Machine-learning estimates, not calculations

compound & method & ideal work of separation (W$_{sep}$) [J m⁻²] \\
\hline
P21/c MoO2(100) on Fm-3m Pt(111) & ML-estimated r2SCAN+rVV10 & 2.09 \\